## F-43m ZnS(110) on P43212 SiO2(101)
ML-r²SCAN+rVV10 with HSE06 band edges results
VBM of ZnS relative to SiO2: 2.2 eV

## elemental bismuth-II, dilute Mg impurity
ML-r²SCAN+rVV10 results
solution energy referenced to the solute's elemental chemical potential: 0.2 eV